This document contains no calculations or measurements, only machine-learned estimates of what each named method would give. Some random noise has been added.

The segregation energy (negative when the best interface site is more stable than a site inside the semiconductor) obtained with surrogate r2SCAN for Pd at an interstitial site placed at the VRh3 (relaxed from COD 1523066)-on-Ge(001) interface (remark: an idealized interface) is about -2.34 eV.
For reference, the surrogate HSE06 binding energy (positive if they attract) (between neutral defects) for Ta_Ge–Ag_i in zinc-blende SiGe (ordered alloy) is 0.8 eV.
Density functional theory with surrogate HSE06 puts the trapping energy (energy released when the neutral cluster binds one more neutral interstitial) for the dopant-decorated vacancy C4V in diamond cubic Si (Fd-3m, No. 227) after capturing the Hf interstitial at about 5.8 eV.
For a system consisting of Sb on Ge's site next to Zr on Ge's site in zinc-blende SiGe (F-43m, an ordered alloy), the surrogate HSE06 binding energy of the complex (neutral pair from neutral constituents, energy released on pairing) is about 1.1 eV.
Note on an overlayer of Ta(110) on AlF3(01-12) (rhombohedral trifluoride type) with P impurities at 5.2e14 cm⁻² at the buried interface (remark: not checked against measurements): work of separation after relaxation with surrogate r2SCAN is 0.3 J/m².
Our surrogate r2SCAN estimate of the dopant segregation energy for a single Cu interstitial placed at the Lu-on-Si(111) interface (remark: an idealized interface) is about -2.35 eV.
Property: work of adhesion (energy per area to part the interface into relaxed surfaces, leaving the impurity where the energy is lower); system: the interface between Ni(001) and LiF(110) (rock salt type) containing Cl at a coverage of 1/3 ML (remark: this method failed a lab check: a work of adhesion's change between two substrates); surrogate r2SCAN+rVV10 value: about 0.42 J/m².
According to surrogate r2SCAN, the relaxed work of separation (cost per unit area of detaching the film, with the impurity on the more favourable face) for the Sb(0001)/GaN(11-20) (wurtzite type) stack with 7.0e14 S atoms per square centimetre between the layers (remark: not checked against measurements) equals about 0.03 J/m².
